Estimates, from a fitted model

# ML-estimated static dielectric constant; ML-estimated thermal conductivity [W/(cm K)]; ML-estimated band gap [eV]
Mg15TiSe17, 18 0.018 2.8
Bi4W3Se7S5, 34 0.012 0.76
ErSr$_{4}$B$_{3}$O$_{10}$, 10 0.016 6.0
CaIr$_{0.09}$Pt$_{0.91}$O$_{3}$, 13 0.064 1.3
Ta$_{4}$Ca$_{3}$Sr$_{2}$O$_{15}$, 35 0.015 4.3
Eu$_{2}$Sr$_{2}$Te$_{2}$O$_{7}$, 14 0.022 1.9
HfCs$_{2}$Te$_{3}$O$_{12}$, 13 0.023 2.9
Cr2MnNiO6, 14 0.045 1.4
AgCdRb$_{4}$Cl$_{7}$, 6.9 0.0047 4.2
CoTeWO$_{6}$, 14 0.020 3.1
BaI2·H2O, 7.6 0.009 4.8
BaC$_{6}$O$_{10}$, 4.6 0.025 4.3
CsNaH$_{4}$N$_{2}$S$_{2}$O$_{6}$, 5.6 0.008 6.3
Nb$_{2}$CuSr$_{3}$O$_{9}$, 32 0.022 2.5
Ca$_{0.4}$Fe$_{0.6}$Co$_{0.92}$Al$_{0.16}$Si$_{1.92}$O$_{6}$, 8 0.029 3.3
Ag4SrS3O12, 11 0.008 4.0
NaNb$_{0.48}$O$_{3}$Sb$_{0.52}$, 19 0.029 3.4
SrEr2Se4, 14 0.016 2.3
MgCrInO4, 10 0.067 3.0
PbGe$_{0.7}$Hf$_{0.3}$O$_{3}$, 68 0.014 3.6
SnNiLa$_{2}$S$_{6}$, 22 0.010 0.9
CsBiMoWO8, 26 0.011 3.0
Sr3Co0.1V0.9O4.8, 15 0.019 1.6
Nd$_{0.15}$La$_{0.85}$AlO$_{3}$, 25 0.062 5.9
CsN$_{3}$O$_{5}$, 5.0 0.013 3.3
ZnNbNaO$_{4}$, 13 0.018 3.8
Y2Ti2TeO9, 30 0.016 3.3
Ti1.39V0.61O3, 20 0.054 0.11
Mn$_{2}$Mg$_{2}$Y$_{4}$SiO$_{14}$, 15 0.025 2.5
V$_{2}$TiMgO$_{8}$, 12 0.029 2.6
Mo$_{2}$ScLiO$_{8}$, 12 0.027 3.9
MoBiCClO$_{5}$, 17 0.021 2.4